Machine-learning estimates

Ba2Ta2O7 (space group #36) by ML-r²SCAN -> sub-gap reflectivity R 0.120